Surrogate-model predictions

zinc-blende AlAs, F-Lu pair ($\mathrm{F_{As}}$–$\mathrm{Lu_{Al}}$)
functional: ML-HSE
remark: shallow levels aren't counted
donor level (+/0) above E$_v$: 0.92 eV